ML estimates for real and hypothetical materials (not calculations)

1. Sr2SnAsF3 [P3m1]: ML-r²SCAN hole eff. mass 0.7 mₑ